Estimates for ideal, clean interfaces

compound & functional & remark & result \\
\hline
Pn-3m Cu2O(110) on P212121 Ag2GeO3(001) & ML-r2SCAN+rVV10 & - & ideal work of separation (W$_{sep}$) 1.7 J m-2 \\
rock-salt KI(110) covered by hexagonal Cd(0001) & ML-r2SCAN+rVV10 & this method failed a lab check: work of separation & ideal work of separation (W$_{sep}$) 0.3 J m-2 \\
rhombohedral Bi$_2$Te$_3$(0001) covered by cubic HoTl(110) & ML-r2SCAN+rVV10 & this method failed a lab check: work of separation & ideal work of separation (W$_{sep}$) 1.1 J m-2 \\
Ba(110)/Ta-terminated TaN(0001) (ε-TaN structure) & ML-r2SCAN+rVV10 & this method has passed no lab check, and failed one on pairs that react & separation work 2.6 J m-2 \\
cubic ScSe(100) covered by orthorhombic CaAg(010) & ML-r2SCAN+rVV10 & - & ideal work of separation (W$_{sep}$) 0.9 J m-2 \\
orthorhombic HfSi$_2$(021) covered by C40 TaGe$_2$(10$\bar{1}$1) & ML-r2SCAN+rVV10 & - & ideal work of separation (W$_{sep}$) 2.7 J m-2 \\
I4/mcm Co2B(101) on I4/mcm SrS2(100) & ML-r2SCAN+rVV10 & this method failed a lab check: work of separation & ideal work of separation (W$_{sep}$) 1.8 J m-2 \\
hexagonal Hf$_2$S(0001) covered by rock-salt PaAs(100) & ML-r2SCAN+rVV10 & - & ideal work of separation (W$_{sep}$) 2.9 J m-2 \\
I4/mmm TaNi2(112) on R-3m PtCoO2(11-20) & ML-r2SCAN+rVV10 & - & ideal work of separation (W$_{sep}$) 4.4 J m-2 \\
hexagonal Ti$_2$AlC(0001) covered by orthorhombic CuTe(001) & ML-r2SCAN+rVV10 & - & ideal work of separation (W$_{sep}$) 2.5 J m-2 \\
CoAl(110) on MgAl2O4(001) (spinel structure) & ML-r2SCAN+rVV10 & this method failed a lab check: a work of adhesion's change between two substrates & separation work 0.7 J m-2 \\
tetragonal CuInS$_2$(101) covered by tetragonal SrTiN$_2$(001) & ML-r2SCAN+rVV10 & - & ideal work of separation (W$_{sep}$) 0.7 J m-2 \\
cubic YN(100) covered by M-LiTa$_3$O$_8$(010) & ML-r2SCAN+rVV10 & - & ideal work of separation (W$_{sep}$) 1.8 J m-2 \\
Pnma ScAlO3(110) on Pnma SrCaGe(100) & ML-r2SCAN+rVV10 & - & ideal work of separation (W$_{sep}$) 1.6 J m-2 \\
tetragonal AgYTe$_2$(001) covered by CsCl-type SmRh(110) & ML-r2SCAN+rVV10 & this method failed a lab check: work of separation & ideal work of separation (W$_{sep}$) 1.4 J m-2 \\
rhombohedral Ti$_2$O$_3$(01$\bar{1}$2) covered by C40 NbGe$_2$(10$\bar{1}$1) & ML-r2SCAN+rVV10 & - & ideal work of separation (W$_{sep}$) 1.7 J m-2 \\
tetragonal LuPO$_4$(100) covered by hexagonal MoSe$_2$(0001) & ML-r2SCAN+rVV10 & - & ideal work of separation (W$_{sep}$) 0.4 J m-2 \\
tetragonal MoO$_2$(100) covered by cubic Co$_2$MnSi(110) & ML-r2SCAN+rVV10 & - & ideal work of separation (W$_{sep}$) 1.7 J m-2 \\
tetragonal TiGa$_3$(101) covered by cubic SrTl(111) & ML-r2SCAN+rVV10 & - & ideal work of separation (W$_{sep}$) 1.9 J m-2 \\
P63/mmc Ti3Al(10-10) on P63/mmc MoSe2(0001) & ML-r2SCAN+rVV10 & this method failed a lab check: work of separation & ideal work of separation (W$_{sep}$) 1.6 J m-2 \\
trigonal HfTe$_2$(0001) covered by TiSi$_2$(001) [Cmcm] & ML-r2SCAN+rVV10 & - & ideal work of separation (W$_{sep}$) 0.5 J m-2 \\
cubic CdF$_2$(111) covered by MoSi2-type TaNi$_2$(110) & ML-r2SCAN+rVV10 & this method failed a lab check: work of separation & ideal work of separation (W$_{sep}$) 1.5 J m-2 \\
cubic BP(110) covered by zircon-type HfSiO$_4$(100) & ML-r2SCAN+rVV10 & - & ideal work of separation (W$_{sep}$) 0.6 J m-2 \\